# Approximate values from a learned model for real and hypothetical materials (not simulated directly)

| Formula | Symmetry | Case | Theory | Remark | Result |
|---|---|---|---|---|---|
| holmium nitride (100) (Fm-3m) with a lanthanum monoselenide (100) (Fm-3m) overlayer | - | - | ML-r2SCAN+rVV10 with HSE06 band edges | this method failed a lab check; 4f levels left out | ΦBn -0.33 eV |
| Zr6SiNi2P4Se2 | P-62m | - | ML-r²SCAN | - | compression modulus 141 GPa |
| YScTe2SeS | P-1 | - | ML-DD-RSH-CAM with spin-orbit coupling | - | estimated energy band gap 0.90 eV |
| ScAlTeO6 | P-31c | S on O's site, in the growth that favours it most | ML-r2SCAN with HSE06 band edges | further charges may be stable | ΔHf (EF = E_VBM + Eg/2) 4.89 eV |